Task: estimate the ML-r²SCAN result for non-crystalline Si-Mg-O-N (cation ratio Si:Mg = 66:34, N/(N+O) = 0.45) (remark: a learned potential made the glass).
Answer: static dielectric constant 8.3

Q: What does ML-r²SCAN give for non-crystalline Si₀.₅₁Al₀.₃₄Y₀.₁₅Ox (remark: a learned potential made the glass)?
A: The formation energy per atom (ΔE_f) is -3.11 eV/atom.

Task: estimate the ML-r²SCAN and r²SCAN+rVV10 result for orthorhombic Rb₂Hg₃S₄ (Ibam, #72).
Answer: low-frequency dielectric constant 16.1

Q: What does ML-HSE06 + spin-orbit coupling give for the interface of InAsP (56.25% P) with GaAsP (6.25% P) on a (001) AlAs substrate (remark: this method failed a lab check)?
A: The valence band step from the second layer to the first layer is 0.02 eV.

Q: What does ML-r²SCAN+rVV10 with HSE06 band edges give for monoclinic hafnium trisulfide (001) on a cubic aluminum phosphide (111)A substrate?
A: The valence band step from the substrate to the film is -0.91 eV.

Task: estimate the ML-r²SCAN+rVV10 with HSE06 band edges result for silica(110) [I4̄2d] on a titanium dioxide (100) [P4₂/mnm] substrate.
Answer: valence band step from the substrate to the film -1.38 eV

Task: estimate the ML-r²SCAN+rVV10 with HSE06 band edges result for R-3c GaF3(0001) on R-3c GaF3(01-12).
Answer: valence band step from the substrate to the film -0.11 eV

Task: estimate the ML-r²SCAN with HSE06 band edges result for potassium incorporated on the barium sublattice in monoclinic BaZn₂(AsO₄)₂ (P2₁/c, #14) (remark: further charges may be stable).
Answer: acceptor ionization energy (0/−1) 1.52 eV

Task: estimate the ML-r²SCAN+rVV10 with HSE06 band edges result for cubic gold(100) deposited on monoclinic arsenic telluride (100) (remark: this method failed a lab check).
Answer: n-type SBH 0.19 eV

Task: estimate the ML-HSE result for monoclinic Mg₆Cd₂Si₅Sn₃C₄N₂₀ (P2, #3).
Answer: estimated energy gap 2.42 eV

Q: What does ML-r²SCAN+rVV10 give for MgHg7Zn8S16 (P1)?
A: The G is 21.7 GPa.

Q: What does ML-r²SCAN with HSE06's shift give for non-crystalline Si–Se (36 at.% Si and 64 at.% Se) (remark: a learned potential made the glass; this method failed a lab check)?
A: The estimated optical gap E_opt from Tauc extrapolation is 2.59 eV.